Learned estimates of DFT results for possibly hypothetical materials

- YAgSnSe3 in Cmcm: ML-r2SCAN meta-GGA electron Fröhlich coupling constant 1.53